Take the ML-estimated lattice parameter of Hf5Si3 [P63/mcm] to be 8.0 Angstrom.